Properties predicted by machine learning (not calculations).

[ML-r2SCAN+rVV10] La1 P3 Sr3 (space group I-4, no. 82): mh* (ab plane) = 0.69 m₀
[ML-DFT (r2SCAN)] melilite-type Sm2Be2GeO7: mh* (ab plane) = 7.4 m₀
[ML-r2SCAN+rVV10] ThPI (space group R-3m): mh* (ab plane) = 0.98 m₀
[ML-DFT (r2SCAN)] TlCa2IO6 (space group R3): mh* (ab plane) = 4.1 m₀
[ML-r2SCAN+U] NiGeCl6 (space group P-31c): mh* (ab plane) = 5.9 m₀
[ML-r2SCAN+rVV10] As2 Cs4 Zn1 (space group R-3m, no. 166): mh* (ab plane) = 1.35 m₀
[ML-DFT (r2SCAN)] K3 Np1 Rh3 S8 (space group R-3m, no. 166): mh* (ab plane) = 5.3 m₀
[ML-r2SCAN+rVV10] Be1 Ca1 S6 Si2 (space group I4/mcm, no. 140): mh* (ab plane) = 1.42 m₀